A fitted model's guesses for materials that may not exist

According to ML-DFT-r2SCAN, MgNbRuGa in F-43m has a m_e* of 0.43 m0.
According to ML-DFT-HSE06, ThCr2Si2-type LaPd2As2 has an estimated E_gap of 0.00 eV.
At the ML model of a dielectric-dependent hybrid + SOC level, BiScO3/K0.5Ag0.5TaO3 on SrHfO3(001) (remark: this method failed a lab check) shows a VBM of BiScO3 relative to K0.5Ag0.5TaO3 of 0.38 eV.
At the ML-r2SCAN+rVV10 with HSE06 band edges level, Cl on S's site in Sr2Ag2US6 in C2/m (remark: further charges may be stable) shows a (+1/0) defect level above the top of the valence band of 0.85 eV.
According to ML-r2SCAN with hybrid band edges, amorphous Hf1O1.71N0.19 on Ge (remark: a learned potential made the glass; this method failed a lab check) has a ΔE_c (Hf1O1.71N0.19 relative to Ge) of 2.39 eV.
At the ML-DFT-r2SCAN level, glassy silicon aluminum strontium oxide (Si0.83Al0.1Sr0.07O1.88) (remark: a learned potential made the glass) shows an estimated energy gap including band tails of 4.67 eV.
According to ML-DFT-r2SCAN, Ca5Mg3Si6Ge2Pt4 in C222 has a formation enthalpy of -0.79 eV/atom.
At the ML-DFT-r2SCAN level, W8ReAg2Si6 in I4/mmm shows a bulk modulus K of 243 GPa.
According to ML-DFT-r2SCAN, Y2Ni3CuGe4 in P-4m2 has a shear modulus of 55 GPa.
According to ML-r2SCAN with HSE06 band edges, an YZn contact to 3C-SiC(110) (remark: this method failed a lab check) has an n-type Schottky barrier of 0.68 eV.
At the ML-DFT-r2SCAN level, Sr2GaNbO6 in C2/m shows a m_e* of 1.65 m0.
At the ML-HSE06 + SOC level, the In0.0625Al0.3125Ga0.625Sb/InP interface, (001) orientation, at the in-plane lattice constant of InP (remark: this method failed a lab check) shows a CBM of InP relative to In0.0625Al0.3125Ga0.625Sb of -0.58 eV.
According to ML-DFT-r2SCAN, amorphous Ge20As20C60 (remark: a learned potential made the glass) has a static relative permittivity of 11.7.
According to ML-HSE06 + SOC, the Si0.5Ge0.5/Si0.375Ge0.625 interface, (110) orientation, at the in-plane lattice constant of Si0.71875Ge0.28125 (remark: this method failed a lab check) has a CBM of Si0.375Ge0.625 relative to Si0.5Ge0.5 of 0.04 eV.
According to ML-r2SCANh, C7H5BrN2S in P-1 has a formation enthalpy of 0.05 eV/atom.
According to ML-DFT-r2SCAN, K3RbBe2Cl8 in P-3m1 has an estimated E_gap of 6.08 eV.
According to ML-r2SCAN+rVV10, the (112) Al2AsP surface in I-42d has an ionization potential of 5.76 eV.
At the ML-DFT-r2SCAN level, glassy SiMgLaON (32.81 at.% Si, 2.14 at.% Mg, 0.71 at.% La, 55.33 at.% O and 9.01 at.% N) (remark: a learned potential made the glass) shows a per-atom formation energy of -2.61 eV/atom.
According to ML-DFT-r2SCAN, glassy Si-Ti-O (cation ratio Si:Ti = 64:36) (remark: a learned potential made the glass) has a per-atom formation energy of -2.94 eV/atom.
At the ML-r2SCAN+rVV10 level, glassy aluminum calcium silicon oxide (Al0.55Ca0.27Si0.18O1.455) (remark: a learned potential made the glass) shows an E of 96 GPa.
At the ML-PBEsol+U level, Ac2Ni2O5 in C2/c shows an electronic dielectric constant of 6.02.
According to ML-DFT-r2SCAN, Sr4IrAl in R-3m has a shear modulus of 10.5 GPa.
According to an ML model of the study of a defect (r2SCAN, against HSE06's band edges), Mg on Y's site in YWN3 in C2/c (remark: further charges may be stable) has a defect formation enthalpy at mid-gap E_F under the growth conditions most favourable to the defect of 2.56 eV.
At the ML-HSE06 + SOC level, the In0.5625Al0.4375Sb/In0.75Al0.25Sb interface, (001) orientation, at the in-plane lattice constant of InSb (remark: this method failed a lab check) shows a CBM of In0.75Al0.25Sb relative to In0.5625Al0.4375Sb of -0.18 eV.